Output of a DFT surrogate for known or invented materials (not calculations)

We ran ML-r2SCAN and HSE06 on SmPtSb (F-43m) and found that its largest thin-film piezoelectric coefficient e31,f is 0.4 C/m2.

When Ga4 Se7 Sr1 (Pc, no. 7) is calculated with ML-r2SCAN+rVV10 and r2SCAN, the largest thin-film piezoelectric coefficient e31,f is 0.4 C/m2.

When Dy1 In2 Sb3 (Cc, no. 9) is calculated with ML-r2SCAN+rVV10 and r2SCAN, the largest thin-film piezoelectric coefficient e31,f is 0.26 C/m2.

We ran ML-r2SCAN on Al1 Cd2 Na1 S4 (I-42m, no. 121) and found that its largest thin-film piezoelectric coefficient e31,f is 0.4 C/m2.

We ran ML-r2SCAN+U on Ca2 O8 Te3 (P1, no. 1) and found that its largest thin-film piezoelectric coefficient e31,f is 0.8 C/m2.

When SrSi6N8 (Imm2) is calculated with ML-r2SCAN, the largest thin-film piezoelectric coefficient e31,f is 0.8 C/m2.

When AgAlSnSe4 (I-4) is calculated with ML-r2SCAN+rVV10 and r2SCAN, the largest thin-film piezoelectric coefficient e31,f is 0.23 C/m2.

We ran ML-r2SCAN on Bi2 Ta3 Te5 (I-43m, no. 217) and found that its largest thin-film piezoelectric coefficient e31,f is 0.06 C/m2.

We ran ML-r2SCAN+rVV10 and r2SCAN on Ag1 Al1 Se4 Si1 (I-4, no. 82) and found that its largest thin-film piezoelectric coefficient e31,f is 0.20 C/m2.

We ran ML-r2SCAN on CaN (P-62m) and found that its largest thin-film piezoelectric coefficient e31,f is 0.4 C/m2.

When Ba2CaSbAs (Cmc21) is calculated with ML-r2SCAN+rVV10 and r2SCAN, the largest thin-film piezoelectric coefficient e31,f is 0.27 C/m2.

When Ba2 O3 Rb2 (I213, no. 199) is calculated with ML-r2SCAN, the largest thin-film piezoelectric coefficient e31,f is 0.15 C/m2.